formula; symmetry; theory; estimated E_gap [eV]
cubic ZrPtPb; F-43m, #216; ML-HSE06; 1.16
orthorhombic BaNi2F6; Pnma, #62; ML-HSE06; 6.23
monoclinic Ca2MnTiO6; P2_1/c, #14; ML-HSE06; 3.12
CsCuBO3; Cmce; ML-HSE06; 3.82
triclinic La2ZrSi2O8F2; P-1, #2; ML-PBE0; 7.30
Zn3Cd3Mo2O12; R3; ML-HSE06; 3.51
La2Cu(SeO3)4; Cc; ML-HSE06; 3.96
tetragonal Sr5Sb3H; I4/mcm, #140; ML-HSE06; 1.27
monoclinic MgAl2Se4; Pc, #7; ML-HSE06; 3.47
orthorhombic Mg2Rh2O5; Pbam, #55; ML-HSE06; 2.85
monoclinic Ba2Sn(OH)8; P2_1/c, #14; ML-DD-r2SCANH with spin-orbit coupling; 7.77
monoclinic AgSiIBr; Cc, #9; ML-HSEsol; 1.71
orthorhombic barium metaniobate; Cmcm, #63; ML-HSE06; 3.78
orthorhombic KZnAlAsP; Imm2, #44; ML-HSE06; 1.72
Mn15O20Cl6; Fm-3m; ML-HSE06; 1.95
tetragonal SrY2H4O2; I4/mmm, #139; ML-HSE06; 1.58
tetragonal Y2Sr2P2C; I4/mmm, #139; ML-HSE06; 0.06
tetragonal BaGeSeIF; P4/nmm, #129; ML-evGW0; 1.53
orthorhombic RaScMn2Bi2Cl2; Pmma, #51; ML-HSE06; 0.18
rhombohedral B2AgIrO6; R-3, #148; ML-HSE06; 0.78
triclinic Na4AlGaAs2Se8; P-1, #2; ML-HSE06; 2.45
orthorhombic K3LiYAs3S8; Cmm2, #35; ML-DD-r2SCANH with spin-orbit coupling; 3.11
monoclinic Cs8Al4Cr3BSe16; P2_1, #4; ML-HSE06; 1.69
trigonal Li2Sn2Ge2O9; P-3c1, #165; ML-HSE06; 4.26
orthorhombic RhSn11O24; Pmmm, #47; ML-HSE06; 1.95
monoclinic Ge3MoF9; Cc, #9; ML-HSE06; 4.24
Rb2Ta3Br9; C2/m; ML-DD-r2SCANH with spin-orbit coupling; 2.35
trigonal CAS2; P-3c1, #165; ML-HSE06; 6.64
monoclinic C5H8BrCoF2NO2; P2_1/m, #11; ML-HSE06; 4.46
tetragonal RbAgMoS4; I-4, #82; ML-HSE06; 1.97
cubic TiCoPdAl; F-43m, #216; ML-HSE06; 0.00
monoclinic Sr5O(O2)4; C2/m, #12; ML-HSE06; 4.58